* a-SiO2/a-HfO2 interface with Te–Sc oxide interlayer (cation ratio 75:25): ML-r2SCAN (remark: a learned potential made the glass; this method failed a lab check; the HfO2 is largely crystalline) threshold voltage shift -0.703 V
* a-SiO2/a-HfO2 interface with Be–Nb oxide interlayer (cation ratio 75:25): ML-r2SCAN (remark: a learned potential made the glass; this method failed a lab check; the HfO2 is largely crystalline) threshold voltage shift 0.086 V